Estimated by a model fitted to DFT

compound	symmetry	system	method	result
zinc-blende GaP	-	complex of Cd substituting for Ga and F in place of one P atom	ML-predicted HSE06	fixed-charge binding energy (q = 0) 1.11 eV
β-Ga2O3	C2/m	W-on-Ga substitution adjacent to one F atom in place of a host O atom	estimated HSE06	binding energy (positive if they attract) (between neutral defects) 0.08 eV
C	Fd-3m	nearest-neighbour configuration of substitutional Si on the C site and a single C interstitial	ML-HSE06	charge-neutral pair binding energy 1.21 eV
corundum (Al2O3)	-	Cl_O-Nb_Al pair	estimated HSE06	binding energy of the complex formed via Cl_O(+1) + Nb_Al(0) → Cl_O–Nb_Al(+1) 0.44 eV
β-Si3N4	-	interstitial Be next to interstitial Be	surrogate HSE06	complex binding energy, Be_i(-2) + Be_i(0) → Be_i–Be_i(-2) 1.83 eV
monoclinic HfO2	P21/c	S_O-Cr_i complex	surrogate HSE06	binding energy (positive if they attract) (Fermi level at the host's own trapped hole's level) -5 eV
zinc-blende SiGe	F-43m	Ca_Si-Mg_Si complex, an ordered alloy	ML-HSE06	binding energy for E_F pinned at the conduction band's bottom -0.95 eV
zinc-blende CdTe	-	complex of Ba replacing a Cd atom and Se at a Te site	ML-estimated HSE06	binding energy evaluated at the valence band's top 0.31 eV
diamond-cubic Ge	Fd-3m	complex of one Bi atom in place of a host Ge atom and Na at an interstitial site at nearest-neighbour separation	surrogate HSE06	binding energy (positive if they attract) (Bi_Ge(+1) + Na_i(+1) + 2 e⁻ → Bi_Ge–Na_i(0)) 0.08 eV
monoclinic ZrO2	P21/c	tin on the zirconium site paired with a strontium atom occupying a zirconium site	ML-estimated HSE06	stabilization energy of the pair in Sn_Zr(0) + Sr_Zr(-2) → Sn_Zr–Sr_Zr(-2) 0.24 eV
bixbyite In2O3	-	nearest-neighbour pair of a vacant O site and Be substituting for In	ML-predicted HSE06	reaction energy gain for Be_In(0) + v_O(+2) → Be_In–v_O(+2) 1.12 eV
sinoite (Si2N2O)	-	Y occupying one Si site immediately neighbouring substitutional I on the O site	estimated HSE06	pair binding energy (I_O(+1) + Y_Si(+1) → I_O–Y_Si(+2)) 2.21 eV
wurtzite GaN	P63mc	nearest-neighbor pair of interstitial N and a Cu atom occupying a Ga site	ML-predicted HSE06	stabilization energy of the pair in Cu_Ga(-1) + N_i(+1) → Cu_Ga–N_i(0) 1.9 eV
zincite (ZnO)	-	carbon atom occupying an oxygen site next to a vacant oxygen site	estimated HSE06	fixed-charge binding energy (q = +2) 0.29 eV
cubic ZnSe	-	nearest-neighbour configuration of Ca substituting for Zn and one Cd atom in place of a host Zn atom	ML-estimated HSE06	E_B (neutral) 0.03 eV
wurtzite AlN	P63mc	1NN complex of Y on the Al sublattice with the Br-on-N substitution	ML-predicted HSE06	E_B (neutral) 0.33 eV
2H-WS2	P63/mmc	Ca on W's site next to interstitial Cl	ML-estimated HSE06	binding energy for Ca_W(-1) + Cl_i(+1) → Ca_W–Cl_i(0) 1.48 eV
Hf0.5Zr0.5O2 in hafnia's polar orthorhombic form, with Hf and Zr in alternate (001) planes	-	nearest-neighbour pair of a single Sc atom replacing Hf and Cu substituting for Zr	ML-estimated HSE06	binding energy when E_F lies at the host's own trapped hole's level 0.75 eV
cuprite (Cu2O)	-	complex of Mg occupying one Cu site and substitutional Sr on the Cu site at nearest-neighbour separation	ML-HSE06	binding energy (positive if they attract) (Mg_Cu(-1) + Sr_Cu(+1) → Mg_Cu–Sr_Cu(0)) 0.88 eV
hexagonal La2O3	-	Be occupying one La site directly beside one Si atom in place of a host La atom	surrogate HSE06	binding energy for Be_La(-1) + Si_La(-1) → Be_La–Si_La(-2) 0.46 eV
litharge-type SnO	-	C atom occupying a Sn site paired with a Cd_Sn substitution	surrogate HSE06	charge-neutral pair binding energy 0.81 eV
ceria (CeO2)	-	substitutional niobium on the cerium site next to vanadium at an interstitial site	estimated HSE	binding energy (positive if they attract) (Nb_Ce(0) + vanadium_i(0) → Nb_Ce–vanadium_i(0)) 1.09 eV
3C-SiC	-	single Mn interstitial directly beside one Pd atom in place of a host Si atom	estimated HSE06	neutral binding energy 2.98 eV
zinc-blende InP	-	Cd on In's site next to Ga on In's site	ML-HSE06	charge-neutral pair binding energy 0.01 eV